At the ML-r2SCAN with hybrid band edges level, amorphous TiO2 on monolayer WS2 (remark: a learned potential made the glass; this method failed a lab check) shows an electron tunneling barrier of -0.03 eV.

At the ML-r2SCAN+rVV10 with HSE06 band edges level, Ir2Si(100) [Pnma]/BaF2(111) [Fm-3m] (remark: this method failed a lab check) shows a Schottky barrier Φ_n of 3.16 eV.

According to ML-r2SCAN+U, BO3Ti (C2/c) (temperature: 300 K) has a κ_L (isotopically pure) of 21.0 W/(m K).

At the ML-r2SCAN+rVV10 level, La3Ni3Sb4 (I-43d) shows an enthalpy of formation of -0.92 eV/atom.

According to ML-r2SCAN, MgCd2S2O9 (P21/m) has a predicted band gap of 4.08 eV.

At the ML-r2SCAN+rVV10 level, a-Si0.75Sr0.15Al0.1OxNy (N/(N+O) = 0.15) (remark: a learned potential made the glass) shows a Young modulus of 84 GPa.

According to ML-r2SCAN, Fe2Mn12P11Sr3 (P-6) has a modulus of rigidity (G) of 53 GPa.

At the ML model of the study of adsorption in HSE06 (starting from r2SCAN's structures) level, the (1 1 2) surface of Ca2Ge5 (Pmmn) shows a HSE06-calculated nitrogen adsorption energy ΔE_N of 0.23 eV.

At the ML-r2SCAN with HSE06 band edges level, Si incorporated on the vanadium sublattice (Si_{V}) in O8PbPuV2 (C2/m) (remark: further charges may be stable) shows a trap level E_t − E_v (0/-) of 0.93 eV.

At the ML-HSE06 + SOC level, a CdMgS (Cd content 25%)/AlGaAs (Al content 25%) heterostructure (substrate: Zn0.5625Mg0.4375S(001)) (remark: this method failed a lab check) shows a valence-band edge of Cd0.25Mg0.75S above that of Al0.25Ga0.75As of -2.13 eV.

At the ML-r2SCAN+rVV10 with HSE06 band edges level, a film of BaAgSb(0001) [P63/mmc] on YFeO3(001) [Pnma] shows a valence-band edge of BaAgSb above that of YFeO3 of 3.17 eV.

At the ML-r2SCAN+U level, Mg14MnO16Zn (P4/mmm) (temperature: 300 K) shows a κ_L (isotopically pure) of 26.3 W/(m K).